Crystal, Method, Film–substrate separation [Å]
Sb(0001) on rock salt-type KCl(110), ML-r2SCAN+rVV10, 3.35